Neural-network predictions for materials that may not exist (not calculations).

| formula | theory | remark | adhesion work (no more than twice the surface energy of the metal) [J m⁻²] |
|---|---|---|---|
| Tl(0001) on a LaScO3(001) (orthorhombic perovskite type) substrate | ML-r2SCAN+rVV10 | this method failed a lab check | 0.6 |
| Cu(001) on a Li3PO4(010) (lithiophosphate type) substrate | ML-r2SCAN+rVV10 | this method failed a lab check | 0.6 |
| Ce(111) on a V2O5(001) (shcherbinaite type) substrate | ML-r2SCAN+rVV10 | this method failed a lab check | 2.5 |
| Zn(0001) on a K-terminated KMgF3(001) (cubic perovskite type) substrate | ML-r2SCAN+rVV10 | this method failed a lab check | 0.31 |
| Y(0001) on a BeAl2O4(101) (olivine type) substrate | ML-r2SCAN+rVV10 | this method failed a lab check | 2.1 |
| Ni(001) on a BaO(001) (rock salt type) substrate | ML-r2SCAN+rVV10 | this method failed a lab check | 1.2 |
| Sn(100) on a LiGaO2(010) (β-NaFeO2 type) substrate | ML-r2SCAN+rVV10 | this method failed a lab check | 0.9 |
| Mo(110) on a SiC(11−20) (4H structure) substrate | ML-r2SCAN+rVV10 | this method failed a lab check | 3.9 |
| Rh(111) on a PtSi(210) (MnP type) substrate | ML-r2SCAN+rVV10 | this method failed a lab check | 3.8 |
| Pb(001) on SrHfO3(001) (orthorhombic perovskite structure) | ML-r2SCAN+rVV10 | this method failed a lab check | 0.6 |
| NiAl(110) on a NaTaO3(001) (orthorhombic perovskite type) substrate | ML-r2SCAN+rVV10 | this method failed a lab check | 1.0 |
| Ca(001) on a LiTaO3(10−10) (lithium niobate type) substrate | ML-r2SCAN+rVV10 | this method failed a lab check | 1.1 |
| Pd(001) on N-ended Ta2N(11−21) (ε-Fe2N structure) | ML-r2SCAN+rVV10 | this method failed a lab check | 3.2 |
| Ca(111) on HfC(110) (rock salt structure) | ML-r2SCAN+rVV10 | this method failed a lab check | 1.1 |
| Ni(001) on a KCl(110) (rock salt type) substrate | ML-r2SCAN+rVV10 | this method failed a lab check | 0.6 |
| Fe(110) on B-ended ReB2(0001) (rhenium diboride structure) | ML-r2SCAN+rVV10 | this method failed a lab check | 4.1 |